## Sr₃Al₂N₄ [C2/c, no. 15], (101)-oriented surface, from the bulk band edges
ML-HSE results
VBM depth below vacuum: 2.83 eV

## GaAs₀.₀₆₂₅P₀.₈₁₂₅Sb₀.₁₂₅/Al₀.₃₁₂₅In₀.₆₈₇₅P interface, strained to AlAs (001)
ML-HSE06 + SOC results
remark: this method failed a lab check
CBM of In₀.₆₈₇₅Al₀.₃₁₂₅P relative to GaAs₀.₀₆₂₅P₀.₈₁₂₅Sb₀.₁₂₅: 0.14 eV

## R-3m PtTe(0001)/P-4m2 AlGaAs₂(100) [zincblende (110)] contact
ML-r²SCAN+rVV10 with HSE06 band edges results
remark: this method failed a lab check
electron Schottky barrier: 1.13 eV

## β-In₀.₂₅Al₀.₇₅GaO₃/β-Al₀.₂₅In₀.₅Ga₁.₂₅O₃ interface, strained to β-Al₀.₂₅Ga₁.₇₅O₃ (−201)
an ML model of a dielectric-dependent hybrid + SOC results
remark: this method failed a lab check
CBM of β-Al₀.₂₅In₀.₅Ga₁.₂₅O₃ relative to β-Al₀.₇₅In₀.₂₅GaO₃: -0.58 eV

## Al₀.₁₂₅Ga₀.₈₇₅As₀.₆₂₅Sb₀.₃₇₅/GaSb₀.₈₇₅As₀.₁₂₅ interface, strained to InAs₀.₁₈₇₅P₀.₈₁₂₅ (001)
ML-HSE06 + SOC results
remark: this method failed a lab check
VBM of Al₀.₁₂₅Ga₀.₈₇₅As₀.₆₂₅Sb₀.₃₇₅ relative to GaAs₀.₁₂₅Sb₀.₈₇₅: -0.38 eV

## TlScCr₂O₈ [C2/m, no. 12]
ML-HSE results
estimated energy band gap: 3.37 eV

## C2/m Nb₂Se(001)/Pm-3m KMnF₃(111) contact
ML-r²SCAN+rVV10 with HSE06 band edges results
remark: this method failed a lab check
electron Schottky barrier: 2.45 eV

## Rb₆SeI₄ [P4/mnc, no. 128]
ML-r²SCAN+rVV10 results
remark: without LO-TO splitting
maximum zone-center phonon frequency (no LO-TO splitting): 135 cm-1

## AlSb₈Pd₈W₇ [P3m1, no. 156]
ML-r²SCAN results
ρ(300 K): 83 μΩ cm

## Sc₂NbFeBi₂O₁₀ [P2₁, no. 4]
ML-r²SCAN results
directionally averaged lattice thermal conductivity κl at 300 K for a monoisotopic composition (Peierls–Boltzmann equation, r2SCAN): 2.17 W/(m·K)

## amorphous silicon aluminum zirconium oxide (Si₀.₄₁Al₀.₃Zr₀.₂₉O₁.₈₅)
ML-r²SCAN with HSE06's shift results
remark: a learned potential made the glass; this method failed a lab check
estimated E_Tauc: 5.65 eV

## ZnMo₈O₁₀ [Cc, no. 9]
ML-r²SCAN+U results
estimated energy band gap: 0.90 eV

## CsLiSO₄ (cesium lithium sulfate) [Pnma, no. 62], (100)-oriented surface, from the bulk band edges
ML-r²SCAN results
VBM depth below vacuum: 6.10 eV

## ZrPtBe [Pmmn, no. 59]
ML-r²SCAN results
ρ(300 K): 33.9 μΩ cm

## monolayer PtS2 on Au(100)
ML-r²SCAN+rVV10 with HSE06 band edges results
remark: this method failed a lab check
electron Schottky barrier: 0.91 eV

## Eu₂Co₂O₂SeS [P3m1, no. 156]
ML-r²SCAN results
estimated energy band gap: 0.00 eV